ML estimates (not calculations):

With ML-DFT-r2SCAN, we obtain for Ti5Mn10Se24 (C2/m) a K<sub>0</sub> of 46.9 GPa.

With ML-DFT-PBEsol, we obtain for trigonal TiMg<sub>2</sub>Rh<sub>3</sub> (P-3m1, #164) a K<sub>0</sub> of 163 GPa.

Calculations on Zr2Ni2In (Cmmm) with ML-DFT-r2SCAN yield a K<sub>0</sub> of 127 GPa.

With ML-r2SCAN+rVV10, we obtain for Cu3H14CN14 (P21) a K<sub>0</sub> of 23.6 GPa.

With ML-DFT-r2SCAN, we obtain for tetragonal Mg<sub>5</sub>AuSn<sub>4</sub> (P4/mmm, #123) a K<sub>0</sub> of 56 GPa.

With ML-r2SCAN+rVV10, we obtain for InPb2Te4 (I-42d) a K<sub>0</sub> of 31.8 GPa.

With ML-DFT-r2SCAN, we obtain for La3ScZn2 (Immm) a K<sub>0</sub> of 41.4 GPa.

With ML-DFT-r2SCAN, we obtain for cubic Ti<sub>2</sub>RuSn (Fm-3m, #225) a K<sub>0</sub> of 158 GPa.

Calculations on tetragonal NiAu<sub>6</sub>InTe (P4/mmm, #123) with ML-DFT-r2SCAN yield a K<sub>0</sub> of 113 GPa.

Calculations on cubic Bi<sub>3</sub>SbIr<sub>4</sub>S<sub>8</sub> (I-43m, #217) with ML-DFT-r2SCAN yield a K<sub>0</sub> of 108 GPa.

Calculations on tetragonal Ca<sub>2</sub>HfPaPd<sub>4</sub> (P4/mmm, #123) with ML-DFT-r2SCAN yield a K<sub>0</sub> of 91 GPa.

Calculations on BeAlON (C2/c) with ML-DFT-r2SCAN yield a K<sub>0</sub> of 207 GPa.

Calculations on hexagonal Tm<sub>2</sub>AuAs<sub>2</sub> (P6<sub>3</sub>/mmc, #194) with ML-DFT-r2SCAN yield a K<sub>0</sub> of 93 GPa.

Calculations on cubic Mg<sub>6</sub>NiAl (Pm-3, #200) with ML-DFT-r2SCAN yield a K<sub>0</sub> of 53 GPa.

Calculations on Li2CuSnS4 (I-42m) with ML-r2SCAN+rVV10 yield a K<sub>0</sub> of 46.9 GPa.

Calculations on orthorhombic Ti<sub>4</sub>Nb<sub>2</sub>CuHg (Pmmm, #47) with ML-r2SCAN+rVV10 yield a K<sub>0</sub> of 141 GPa.